ML-r²SCAN with HSE06 band edges gives the point defect N_O in Sc(IO3)3 [P6_3, no. 173] (remark: further charges may be stable) a (0/1−) defect level above the top of the valence band of 2.12 eV.
ML-HSE06 predicts that the point defect Mg_Hf in Hf3GeO8 [I-42m, no. 121] (remark: further charges may be stable) has a (0/1−) defect level above the top of the valence band of 0.87 eV.
ML-r²SCAN with HSE06 band edges predicts that the point defect N_Se in Cu3POSe3 [Cm, no. 8] (remark: further charges may be stable) has a (0/1−) defect level above the top of the valence band of 0.03 eV.
ML-HSE06 predicts that the point defect N_O in BaBi2B4O10 [P2_1/c, no. 14] (remark: further charges may be stable) has a (0/1−) defect level above the top of the valence band of 1.74 eV.
ML-DD-RSH-CAM gives the point defect Au_Be in BeSiN2 [Pna2_1, no. 33] (remark: further charges may be stable) a (0/1−) defect level above the top of the valence band of 3.50 eV.
ML-HSE06 predicts that the point defect C_As in Al4BiAs3 [P-43m, no. 215] (remark: further charges may be stable) has a (0/1−) defect level above the top of the valence band of 0.07 eV.
ML-HSE06 predicts that Zr vacancy in Hf7ZrO16 [I-4m2] (remark: further charges may be stable) has a (0/1−) defect level above the top of the valence band of 1.69 eV.
ML-r²SCAN with HSE06 band edges predicts that Ca on Li's site in Li2CaSnF8 [I-4] (remark: further charges may be stable) has a (0/1−) defect level above the top of the valence band of 6.40 eV.
ML-HSE06 gives the point defect Mg_Ga in Cu3GaIn2Se6 [C2, no. 5] (remark: further charges may be stable) a (0/1−) defect level above the top of the valence band of 0.05 eV.
ML-r²SCAN+rVV10 with HSE06 band edges predicts that Ca vacancy in SrCa2GeS4 [P3m1] (remark: further charges may be stable) has a (0/1−) defect level above the top of the valence band of 0.29 eV.
ML-HSE06 predicts that the point defect N_S in Cd2ZnBeS4 [Pc, no. 7] (remark: further charges may be stable) has a (0/1−) defect level above the top of the valence band of 0.60 eV.
ML-DD-RSH-CAM gives the point defect Mg_P in ordered MgAs0.5P0.5 [P2_12_12_1, no. 19] (remark: further charges may be stable) a (0/1−) defect level above the top of the valence band of 1.07 eV.
ML-r²SCAN with HSE06 band edges predicts that Si on N's site in YGaN2 [I-42d] (remark: further charges may be stable) has a (0/1−) defect level above the top of the valence band of 1.79 eV.
ML-HSE06 predicts that the point defect Hg_Ga in HgGa2S4 [R-3m, no. 166] (remark: further charges may be stable) has a (0/1−) defect level above the top of the valence band of 0.37 eV.
ML-DD-RSH-CAM predicts that the point defect Mg_Ta in Ta3Co3GaSiAs [C222_1, no. 20] (remark: further charges may be stable) has a (0/1−) defect level above the top of the valence band of 0.22 eV.
ML-r²SCAN with HSE06 band edges predicts that Cr on V's site in LaV3O9 [P21/m] (remark: further charges may be stable) has a (0/1−) defect level above the top of the valence band of 3.07 eV.
ML-r²SCAN+rVV10 with HSE06 band edges predicts that the point defect V_S in ReMo2Se2S4 [P3m1, no. 156] (remark: further charges may be stable) has a (0/1−) defect level above the top of the valence band of 0.80 eV.
ML-DD-RSH-CAM predicts that the point defect Te_Sb in Mg6Bi3Sb [R-3, no. 148] (remark: further charges may be stable) has a (0/1−) defect level above the top of the valence band of 1.17 eV.
ML-HSE06 gives Sn on O's site in N16H12K2O6 [P21/c] (remark: further charges may be stable) a (0/1−) defect level above the top of the valence band of 3.35 eV.
ML-DD-RSH-CAM gives the point defect Sb_Se in Ag3SbSe4 [Pmn2_1, no. 31] (remark: further charges may be stable) a (0/1−) defect level above the top of the valence band of 0.71 eV.
ML-r²SCAN+rVV10 with HSE06 band edges predicts that the point defect Al_Te in SrLaAgSe2Te [Cmcm, no. 63] (remark: further charges may be stable) has a (0/1−) defect level above the top of the valence band of 1.14 eV.
ML-r2SCAN predicts that the point defect Al_Si in Si [Fd-3m, no. 227] (remark: further charges may be stable) has a (0/1−) defect level above the top of the valence band of 0.06 eV.
ML-r²SCAN+rVV10 with HSE06 band edges predicts that Li on Am's site in Al2AmSe4 [Cccm] (remark: further charges may be stable) has a (0/1−) defect level above the top of the valence band of 0.75 eV.
ML-r²SCAN+rVV10 with HSE06 band edges gives Mn on Zn's site in MgZnTe2 [I-42d] (remark: further charges may be stable) a (0/1−) defect level above the top of the valence band of 2.63 eV.